Predictions of a model fitted to DFT for possibly hypothetical materials.

When Fm-3m Al(100) on P21/m PbTi3O7(001), fit 2 is calculated with ML-r²SCAN+rVV10 with HSE06 band edges (remark: this method failed a lab check), the hole barrier is 2.71 eV.

When a cubic PdSb₂(111) contact on cubic SiGe(110) is calculated with ML-r²SCAN+rVV10 with HSE06 band edges (remark: this method failed a lab check), the hole barrier is 0.12 eV.

When P-3m1 Ta2C(0001) on R3m Sb2TeSe2(0001) is calculated with ML-r²SCAN+rVV10 with HSE06 band edges (remark: this method failed a lab check), the hole barrier is 0.69 eV.

We ran ML-r²SCAN+rVV10 with HSE06 band edges on a monoclinic NbAs₂(10-1) contact on trigonal MgO₂H₂(0001) (remark: this method failed a lab check) and found that its hole barrier is 1.47 eV.

When a monoclinic Pt₃Si(10-1) contact on orthorhombic InGaN₂(110) [wurtzite (10-10)], fit 4 is calculated with ML-r²SCAN+rVV10 with HSE06 band edges (remark: this method failed a lab check), the hole barrier is 1.52 eV.

When an orthorhombic TiGe₂(001) contact on SiC(111)B [F-43m], fit 2 is calculated with ML-r²SCAN+rVV10 with HSE06 band edges (remark: this method failed a lab check), the hole barrier is 1.65 eV.

When Fm-3m CoSi2(110) on Ia-3d Y3Al5O12(110) is calculated with ML-r²SCAN+rVV10 with HSE06 band edges (remark: this method failed a lab check), the hole barrier is 4.07 eV.

When a tetragonal FePd(001) contact on hexagonal InGaO₃(11-20) is calculated with ML-r²SCAN+rVV10 with HSE06 band edges (remark: this method failed a lab check), the hole barrier is 3.28 eV.

When a cubic FeNi₃(100) contact on orthorhombic Mg₂PN₃(100) is calculated with ML-r²SCAN+rVV10 with HSE06 band edges (remark: this method failed a lab check), the hole barrier is 2.15 eV.

We ran ML-r²SCAN+rVV10 with HSE06 band edges on a cubic YIr₂(100) contact on orthorhombic TlF(100) (remark: this method failed a lab check) and found that its hole barrier is 3.02 eV.

When Fm-3m YB12(100) on Fm-3m RbBr(100), fit 3 is calculated with ML-r²SCAN+rVV10 with HSE06 band edges (remark: this method failed a lab check), the hole barrier is 3.33 eV.

We ran ML-r²SCAN+rVV10 with HSE06 band edges on a hexagonal Cr₂AlC(0001) contact on RbScO₂(10-14) [R-3m], fit 2 (remark: this method failed a lab check) and found that its hole barrier is 3.65 eV.

We ran ML-r²SCAN+rVV10 with HSE06 band edges on a cubic ScPt₃(100) contact on trigonal BaMg₂Bi₂(0001) (remark: this method failed a lab check) and found that its hole barrier is 0.10 eV.

When a tetragonal Mn₃Ga(001) contact on trigonal Te(10-10), fit 2 is calculated with ML-r²SCAN+rVV10 with HSE06 band edges (remark: this method failed a lab check), the hole barrier is 0.06 eV.

We ran ML-r²SCAN+rVV10 with HSE06 band edges on C2/m NbSb2(001) on F-43m GeC(111)B, fit 2 (remark: this method failed a lab check) and found that its hole barrier is 1.19 eV.

We ran ML-r²SCAN+rVV10 with HSE06 band edges on a cubic Nb₃Pt(110) contact on cubic LaAlO₃(110) (remark: this method failed a lab check) and found that its hole barrier is 4.12 eV.

We ran ML-r²SCAN+rVV10 with HSE06 band edges on Fm-3m ScS(100) on F-43m TiCoSb(110) (remark: this method failed a lab check) and found that its hole barrier is 0.78 eV.

When a cubic Cu₃Au(110) contact on rhombohedral Bi₂Te₂S(0001) is calculated with ML-r²SCAN+rVV10 with HSE06 band edges (remark: this method failed a lab check), the hole barrier is 0.99 eV.

When a hexagonal Cd(10-10) contact on cubic Lu₂O₃(110) is calculated with ML-r²SCAN+rVV10 with HSE06 band edges (remark: this method failed a lab check), the hole barrier is 3.47 eV.

We ran ML-r²SCAN+rVV10 with HSE06 band edges on a tetragonal TaO₂(100) contact on rhombohedral Sr₃P₂O₈(0001) (remark: this method failed a lab check) and found that its hole barrier is 1.51 eV.

When a cubic TiTc(110) contact on orthorhombic AlGaN₂(010) [wurtzite (10-10)], fit 3 is calculated with ML-r²SCAN+rVV10 with HSE06 band edges (remark: this method failed a lab check), the hole barrier is 2.51 eV.

When R-3m SrSn2As2(0001) on R-3m RbTmS2(10-14) is calculated with ML-r²SCAN+rVV10 with HSE06 band edges (remark: this method failed a lab check; 4f levels left out), the hole barrier is 1.82 eV.

When a cubic HfC(100) contact on cubic MgO(100), fit 2 is calculated with ML-r²SCAN+rVV10 with HSE06 band edges (remark: this method failed a lab check), the hole barrier is 3.11 eV.

We ran ML-r²SCAN+rVV10 with HSE06 band edges on Immm V3B4(001) on Aem2 Bi2TeO5(100) (remark: this method failed a lab check) and found that its hole barrier is 2.04 eV.